Estimated by a model fitted to DFT

| compound | theory | remark | ideal work of separation [J/m²] |
|---|---|---|---|
| Pm-3m CoGa(110) on P21/m HfTe3(001) | ML-estimated r²SCAN+rVV10 | - | 1.6 |
| Mg(10$\bar{1}$1) (P6$_3$/mmc)/YNi$_2$(100) (Fd$\bar{3}$m) junction | ML-estimated r²SCAN+rVV10 | - | 2.3 |
| TaB(010) (Cmcm)/HoTe(100) (Fm$\bar{3}$m) junction | ML-estimated r²SCAN+rVV10 | - | 2.6 |
| Ti$_3$AlC(100) (Pm$\bar{3}$m)/Pt(100) (Fm$\bar{3}$m) junction | ML-estimated r²SCAN+rVV10 | - | 5.4 |
| BaMoO$_3$(100) (Pm$\bar{3}$m)/SrTl(111) (Pm$\bar{3}$m) junction | ML-estimated r²SCAN+rVV10 | - | 2 |
| Fm-3m HoS(100) on P42/mnm TaO2(110) | ML-estimated r²SCAN+rVV10 | - | 1.7 |
| YZn(100) (Pm$\bar{3}$m)/V(110) (Im$\bar{3}$m) junction | ML-estimated r²SCAN+rVV10 | - | 3.4 |
| I41/a CaZnF4(001) on Pnma GeSe(001) | ML-estimated r²SCAN+rVV10 | - | 0.3 |
| Tl(0001) coating on ThO$_2$(111) | ML-estimated r²SCAN+rVV10 | this method failed a lab check: a work of adhesion's change between two substrates | 0.4 |
| Li$_3$Sb(111) (Fm$\bar{3}$m)/BaTe$_3$(100) (P$\bar{4}$2$_1$m) junction | ML-estimated r²SCAN+rVV10 | - | 1 |
| Cr$_3$C$_2$(101) (Pnma)/V$_3$B$_2$(100) (P4/mbm) junction | ML-estimated r²SCAN+rVV10 | - | 5.3 |
| InTe(111) (Fm$\bar{3}$m)/Zr$_2$Se(010) (Pnnm) junction | ML-estimated r²SCAN+rVV10 | - | 2.1 |
| Au(001) coating on SnO(001) | ML-estimated r²SCAN+rVV10 | this method failed a lab check: a work of adhesion's change between two substrates | 1.3 |
| TiW(100) (Fd$\bar{3}$m) [bcc (100)]/CoB(001) (Pnma) junction | ML-estimated r²SCAN+rVV10 | - | 4.9 |
| Zr$_5$Al$_3$C(10$\bar{1}$0) (P6$_3$/mcm)/Mo$_2$B(001) (I4/mcm) junction | ML-estimated r²SCAN+rVV10 | - | 4.2 |
| Fe(100) (Im$\bar{3}$m)/BaTiO$_3$(100) (Amm2) junction | ML-estimated r²SCAN+rVV10 | this method failed a lab check: work of separation | 3.2 |
| Ra(110) (Im$\bar{3}$m)/Mg$_3$Nb$_6$O$_{11}$(11$\bar{2}$0) (P$\bar{3}$m1) junction | ML-estimated r²SCAN+rVV10 | this method failed a lab check: work of separation | 1.5 |
| Im-3m Nb(110) on P63/mmc WS2(0001) | ML-estimated r²SCAN+rVV10 | this method failed a lab check: work of separation | 1.5 |
| Nb$_3$Al$_2$C(110) (P4$_1$32)/ThNi$_2$(10$\bar{1}$0) (P6/mmm) junction | ML-estimated r²SCAN+rVV10 | - | 4.7 |
| Co$_2$MnGe(110) (Fm$\bar{3}$m)/NaI(110) (Fm$\bar{3}$m) junction | ML-estimated r²SCAN+rVV10 | this method failed a lab check: work of separation | 0.6 |
| Ce(001) coating on Ta-terminated Ta$_2$N(10$\bar{1}$1) | ML-estimated r²SCAN+rVV10 | this method has passed no lab check, and failed one on pairs that react | 3.8 |
| YbIn(110) (Pm$\bar{3}$m)/PbF$_2$(111) (Fm$\bar{3}$m) junction | ML-estimated r²SCAN+rVV10 | this method failed a lab check: work of separation | 1.2 |
| Ni(100) (Fm$\bar{3}$m)/Zn$_2$V$_2$O$_7$(110) (C2/m) junction | ML-estimated r²SCAN+rVV10 | this method failed a lab check: work of separation | 1.6 |
| Cu2SnTe3 (101) on a Cs2PtCl6 (111) substrate | ML-estimated r²SCAN+rVV10 | this method failed a lab check: work of separation | 0.4 |
| In(101) (I4/mmm)/KBiS$_2$(11$\bar{2}$0) (R$\bar{3}$m) junction | ML-estimated r²SCAN+rVV10 | this method failed a lab check: work of separation | 0.5 |
| NbN(10$\bar{1}$2) (P$\bar{6}$m2)/Ba$_2$In$_2$O$_5$(100) (Ima2) junction | ML-estimated r²SCAN+rVV10 | this method failed a lab check: work of separation | 5 |
| Pnnm Zr2Se(010) on R-3m Ti8C5(0001) | ML-estimated r²SCAN+rVV10 | - | 4 |
| La$_2$O$_3$(0001) (P$\bar{3}$m1)/GaGeTe(0001) (R$\bar{3}$m) junction | ML-estimated r²SCAN+rVV10 | - | 0.4 |
| Mg(10$\bar{1}$0) (P6$_3$/mmc)/TaNi$_3$(010) (Pmmn) junction | ML-estimated r²SCAN+rVV10 | - | 3.4 |
| LuMg(110) (Pm$\bar{3}$m)/Dy$_2$O$_3$(110) (Ia$\bar{3}$) junction | ML-estimated r²SCAN+rVV10 | this method failed a lab check: work of separation | 2 |
| ZrTe$_2$(0001) (P$\bar{3}$m1)/Cu$_3$Au(111) (Pm$\bar{3}$m) junction | ML-estimated r²SCAN+rVV10 | - | 1 |
| Pm(0001) (P6$_3$/mmc)/LaMg$_2$(100) (Fd$\bar{3}$m) junction | ML-estimated r²SCAN+rVV10 | - | 1.9 |